Estimates, from a fitted model

Columns: ML-estimated Poisson's ratio; ML-estimated Young's modulus [GPa]; ML-estimated melting point [K]
NbYS is 0.28 146 2071
ZnSr₂ is 0.29 22.1 857
Ba₀.₄₂Sb₄.₉Ru₄Sn₇.₁ is 0.29 126 1345
Rb3Fe14Si2Ge3 is 0.27 103 1303
Co₃Si₂ is 0.29 252 1535
Fe₂O₉Se₂ is 0.25 84 964
CuSi is 0.28 157 940
Pd₂F₂O is 0.39 75 1188